# ML estimates (not calculations)

[ML-r2SCAN+rVV10] MgSO4·4H2O (P1): magnetic moment = 0.000 μB/atom
[ML-r2SCAN] CaPt4Sb2 (P4_2/mnm): magnetic moment = 0.000 μB/atom